Surrogate-model predictions for known or invented materials (not first-principles results)

| formula | method | interfacial energy per unit area (γ_int) [J/m^2] |
|---|---|---|
| Ca/BP(001) metal-semiconductor junction | ML-DFT (r2SCAN) | -1.29 |
| Y/InP(001) metal-semiconductor junction | ML-DFT (r2SCAN) | -3.67 |